Machine-learning estimates, not calculations

surrogate DFT-HSE06 run on 2H-WSe2 (P6_3/mmc), complex formed by silicon replacing tungsten and niobium replacing tungsten finished: pair binding energy for neutral pair from neutral constituents (positive means attraction) = 0.07 eV
ML-estimated DFT-HSE06 run on α-Al2O3 (R-3c), complex formed by an interstitial lithium atom and calcium replacing aluminum finished: pair binding energy for neutral pair from neutral constituents (positive means attraction) = 7.66 eV
estimated DFT-HSE06 run on monoclinic HfO2 (P2_1/c), complex formed by an interstitial sodium atom and a hafnium-site vacancy finished: pair binding energy for Fermi energy at mid-gap (positive means attraction) = 3.46 eV
ML-predicted DFT-HSE06 run on hexagonal GeO2, complex formed by an interstitial fluorine atom and sulfur replacing oxygen (remark: shallow levels aren't counted) finished: charge-state transition level (0/-) under the CBM = 2.48 eV
estimated DFT-HSE06 run on tungstenite (WS2) (P6_3/mmc), complex formed by an interstitial sodium atom and yttrium replacing tungsten finished: pair binding energy for neutral pair from neutral constituents (positive means attraction) = 1.97 eV
surrogate DFT-HSE06 run on HfZrO4 (Pc), complex formed by yttrium replacing zirconium and beryllium replacing hafnium, ordered alloy finished: pair binding energy for (Be_Hf–Y_Zr)′′′ from Be_Hf′′ + Y_Zr′ (positive means attraction) = -0.02 eV
estimated DFT-HSE06 run on h-BN (P63/mmc), Mn on B's site next to Nb on B's site finished: pair binding energy for (Mn_B–Nb_B)′ from Mn_B′ + Nb_B^{×} (positive means attraction) = 1.12 eV
ML-predicted DFT-HSE06 run on wurtzite ZnO, complex formed by a zinc self-interstitial and an interstitial hydrogen atom finished: pair binding energy for Fermi energy at mid-gap (positive means attraction) = -0.88 eV